Values estimated by a neural network:

ML-r²SCAN predicts that Cu4ZrO10 (R3m) has an isochoric specific heat capacity (298 K) of 0.57 J g⁻¹ K⁻¹. ML-r²SCAN gives Y2Sr2Te2S3 (C2/m, no. 12) an isochoric specific heat capacity (298 K) of 0.30 J g⁻¹ K⁻¹. ML-r²SCAN gives Ta2Gd5O12 (C2/m, no. 12) an isochoric specific heat capacity (298 K) of 0.28 J g⁻¹ K⁻¹. ML-r²SCAN predicts that Sn8Ag3Cu (P21/c, no. 14) has an isochoric specific heat capacity (298 K) of 0.22 J g⁻¹ K⁻¹. ML-r²SCAN predicts that Bi2GaLi3 (Ibam, no. 72) has an isochoric specific heat capacity (298 K) of 0.28 J g⁻¹ K⁻¹. ML-r²SCAN predicts that SrCa(SO4)2 (P21) has an isochoric specific heat capacity (298 K) of 0.63 J g⁻¹ K⁻¹. ML-r²SCAN predicts that Y3AuS6 (P-1) has an isochoric specific heat capacity (298 K) of 0.35 J g⁻¹ K⁻¹. ML-r2SCAN+rVV10 gives Bi3GaIn2P6S18 (P63/m, no. 176) an isochoric specific heat capacity (298 K) of 0.39 J g⁻¹ K⁻¹. ML-r²SCAN gives W5Si3 (I4/mcm) an isochoric specific heat capacity (298 K) of 0.18 J g⁻¹ K⁻¹. ML-r²SCAN gives Ti6S2B (P42/mnm) an isochoric specific heat capacity (298 K) of 0.53 J g⁻¹ K⁻¹. ML-r²SCAN gives NbGaNi2O6 (Fm-3m, no. 225) an isochoric specific heat capacity (298 K) of 0.51 J g⁻¹ K⁻¹. ML-r²SCAN predicts that LiAgC2N2 (C2/c, no. 15) has an isochoric specific heat capacity (298 K) of 0.69 J g⁻¹ K⁻¹.